Output of a DFT surrogate for materials that may not exist (not calculations)

At the ML-r²SCAN+rVV10 level, amorphous Si77Ni23 oxide (remark: a learned potential made the glass) shows an E_form of -2.79 eV atom⁻¹.